A fitted model's guesses for possibly hypothetical materials (not calculations):

| Compound | Symmetry | Case | Theory | Remark | Result |
|---|---|---|---|---|---|
| La$_{2}$CuAu | P4/mmm | - | ML-r2SCAN meta-GGA | - | Debye temperature 174 K |
| Sm$_{2}$OSeF$_{2}$ | P6$_{3}$/m | for T = 300 K | ML-r2SCAN meta-GGA | - | upper cut-off frequency enclosing 50% of the integrated spectral thermal conductivity κ(ω) 50.2 1/cm |
| sinhalite (MgAlO(BO$_{3}$)) | - | - | ML-r2SCAN meta-GGA | - | polaronic electron mass 0.66 m₀ |
| strontium (10-10) [P6$_{3}$/mmc]/tungsten diphosphide (010) [Cmc2$_{1}$] stack | - | - | ML-r²SCAN+rVV10 | - | contact potential -2.35 eV |
| YScLi4Al2 | P-6m2 | - | ML-r2SCAN meta-GGA | - | σ$_{abs}$/V for a small spherical nanoparticle in water at λ = 400–700 nm 24.3 μm²/μm³ |
| ScPtGaSi | Cmc2$_{1}$ | - | ML-r2SCAN meta-GGA | - | ε$_{2}$^inter(1.5 eV) 24.7 |
| ScPd$_{3}$ (100) [Pm-3m] contact to yttrium fluoride (010) [Pnma] | - | - | ML-r²SCAN+rVV10 with HSE06 band edges | this method failed a lab check | barrier height Φ$_{Bp}$ 7.25 eV |
| Sr$_{2}$NiCuAl$_{4}$ | Amm2 | - | ML-r2SCAN meta-GGA | - | elastic constant C$_{33}$ 84 GPa |
| RaWO$_{3}$(SeO$_{3}$) | C2 | - | ML-r²SCAN shifted to the HSE06 gap | - | index of refraction at 589 nm 1.97 |
| ErSeF | Pmmn | for T = 300 K | ML-r²SCAN+rVV10 | - | median mean free path of heat carriers 26.5 nm |
| AgGaP2Se6 | P-31c | F on Se's site, in the growth that favours it most | ML-r²SCAN+rVV10 with HSE06 band edges | further charges may be stable | formation energy at the VBM for charge state 0 1.24 eV |
| Y$_{2}$Pt$_{3}$Al$_{5}$ | Ibam | - | ML-r2SCAN meta-GGA | - | average interband ε₂ between 800 and 2500 nm 39.2 |
| Y$_{8}$Al$_{3}$InGa$_{3}$Cu$_{5}$ | P-6m2 | - | ML-r2SCAN meta-GGA | - | σ$_{abs}$/V for a small spherical nanoparticle in water at λ = 700–1350 nm 5.71 μm²/μm³ |
| Sr2LaNbO6 | R3 | Fe on Nb's site | ML-HSE06 hybrid DFT | further charges may be stable | donor level (0/+1) below E$_{c}$ 4.21 eV |
| NiSn2Cl6 | C2/m | - | ML-r²SCAN+rVV10 | - | estimated lowest direct bandgap including spin-orbit interaction 2.21 eV |
| K$_{2}$LiNbSe$_{4}$ | Pm | - | ML-r²SCAN + SOC | - | valence-band spin-splitting constant 0.0897 eV Å |